# Estimates from a network trained on simulations for known or invented materials (not simulated directly)

When a (170)-oriented surface of PrAgAl₃ [No. 63] is calculated with ML-r2SCAN meta-GGA, the workfunction is 3.9 eV.